Machine-learning estimates, not calculations

We ran estimated HSE06 hybrid DFT on a pair made of fluorine at the arsenic position and a gallium-site vacancy in CuAu-I ordered In₀.₅Ga₀.₅As in P4̄m2 (an ordered alloy) (remark: shallow levels aren't counted) and found that its acceptor ionization energy (0/1−) is 0.17 eV.
When a pair made of gallium at the aluminum position and phosphorus at the nitrogen position in wurtzite AlN in P6₃mc is calculated with ML-predicted HSE06 hybrid DFT (remark: shallow levels aren't counted), the donor ionization energy (1+/0) is 4.68 eV.
We ran estimated HSE06 hybrid DFT on a pair made of a substitutional arsenic impurity and chromium in an interstitial position in diamond cubic Si in Fd3̄m (remark: shallow levels aren't counted) and found that its transition level ε(1+/0) measured from the VBM is 1.1 eV.
We ran surrogate HSE06 hybrid DFT on a pair made of arsenic at the silicon position and lithium at the silicon position in α-quartz O₂Si in P3₂21 (remark: shallow levels aren't counted) and found that its transition level ε(2+/1+) measured from the VBM is 0.43 eV.
We ran ML-estimated HSE06 hybrid DFT on a pair made of indium at the zirconium position and magnesium at the zirconium position in ordered Hf₀.₅Zr₀.₅O₂ in Pc (an ordered alloy) (remark: shallow levels aren't counted) and found that its transition level ε(1−/3−) measured from the VBM is 1.54 eV.
We ran ML-estimated HSE06 hybrid DFT on a pair made of lithium at the copper position and hydrogen in an interstitial position in Cu₂O in Pn3̄m and found that its E_bind (Fermi energy at the valence band edge, energy cost of separating the pair) is 0.38 eV.
When a pair made of carbon at the oxygen position and selenium at the oxygen position in bixbyite In₂O₃ is calculated with estimated HSE06 hybrid DFT, the E_bind ((C_O–Se_O)⁸⁺ formed from C_O⁶⁺ + Se_O²⁺, energy cost of separating the pair) is -2.22 eV.
We ran ML-predicted HSE06 hybrid DFT on a pair made of potassium at the tin position and scandium at the tin position in α-OSn in P4/nmm (remark: shallow levels aren't counted) and found that its transition level ε(0/2−) measured from the VBM is 0.57 eV.
When a pair made of a substitutional silver impurity and a vacancy in cubic diamond (C) is calculated with surrogate HSE06 hybrid DFT, the E_bind (Fermi energy at the conduction band edge, energy cost of separating the pair) is 5.89 eV.
When a pair made of tantalum at the titanium position and copper in an interstitial position in anatase (O₂Ti) is calculated with ML-HSE06 hybrid DFT (remark: shallow levels aren't counted), the transition level ε(4+/3+) measured from the VBM is 0.51 eV.
We ran estimated HSE06 hybrid DFT on a pair made of silver at the gallium position and barium at the gallium position in β-Ga₂O₃ in C2/m and found that its E_bind ((Ag_Ga–Ba_Ga)²⁻ formed from Ag_Ga¹⁻ + Ba_Ga¹⁻, energy cost of separating the pair) is 0.11 eV.
We ran ML-predicted r2SCAN meta-GGA on vacancy-assisted diffusion of substitutional lanthanum on niobium sites in Nb in Im3̄m (bcc) and found that its migration barrier is 1.31 eV.
When migration of the manganese interstitial in GaN in P6₃mc (wurtzite, singly positive) is calculated with ML-estimated HSE06 hybrid DFT, the migration barrier is 1.63 eV.
We ran ML-predicted HSE06 hybrid DFT on a pair made of an aluminum-site vacancy and a lanthanum-site vacancy in rhombohedral AlLaO₃ in R3̄c (remark: shallow levels aren't counted) and found that its transition level ε(1+/0) measured from the VBM is 0.42 eV.
We ran surrogate HSE06 hybrid DFT on interstitial Cu next to interstitial Mn in monoclinic HfO2 in P21/c (remark: shallow levels aren't counted) and found that its transition level ε(6+/5+) measured from the VBM is 1.17 eV.
When a pair made of beryllium at the zirconium position and iron in an interstitial position in m-O₂Zr is calculated with ML-estimated HSE06 hybrid DFT, the E_bind (neutral defects, energy cost of separating the pair) is 5.55 eV.
We ran ML-predicted HSE06 hybrid DFT on migration of the germanium interstitial in Al₅O₁₂Y₃ in Ia3̄d (garnet, net charge 0) and found that its migration barrier is 0.66 eV.
We ran ML-HSE06 hybrid DFT on a pair made of chromium in an interstitial position and a native gallium interstitial in GaInO₄Zn in P2/m (an ordered alloy) (remark: shallow levels aren't counted) and found that its transition level ε(3+/1+) measured from the VBM is 2.42 eV.
When a pair made of titanium at the germanium position and nickel in an interstitial position in rutile GeO₂ is calculated with ML-predicted HSE06 hybrid DFT, the E_bind ((Ti_Ge–Niᵢ)⁰ formed from Ti_Ge⁰ + Niᵢ⁰, energy cost of separating the pair) is 0.22 eV.
When Cd migration by the vacancy mechanism in Al2O3 in R-3c (corundum, on Al's site, paired with a vacancy of Al, charge -4) is calculated with surrogate HSE06 hybrid DFT, the migration barrier is 2.42 eV.
When a pair made of fluorine at the oxygen position and strontium at the silicon position in zircon (O₄SiZr) is calculated with ML-predicted HSE06 hybrid DFT (remark: shallow levels aren't counted), the transition level ε(0/1−) measured down from the CBM is 4.6 eV.
When Ge on Ga's site next to N on P's site in zinc-blende GaP in F-43m is calculated with ML-HSE06 hybrid DFT (remark: shallow levels aren't counted), the transition level ε(1+/1−) measured down from the CBM is 0.27 eV.
When a pair made of lanthanum at the tungsten position and lithium at the tungsten position in 2H-S₂W in P6₃/mmc is calculated with ML-HSE06 hybrid DFT (remark: shallow levels aren't counted), the transition level ε(1−/2−) measured from the VBM is 0.96 eV.
When a pair made of aluminum at the gallium position and copper at the gallium position in cubic AsGa is calculated with surrogate HSE06 hybrid DFT, the E_bind (Fermi energy at mid-gap, energy cost of separating the pair) is 0 eV.